Task: estimate the ML-r2SCAN meta-GGA result for Sc$_{3}$BiAs$_{2}$ (space group Cmmm).
Answer: plasma frequency 2.65 eV

Q: What does ML-r2SCAN meta-GGA give for TiIn$_{3}$ (space group Pm$\bar{3}$m)?
A: The plasma frequency is 4.74 eV.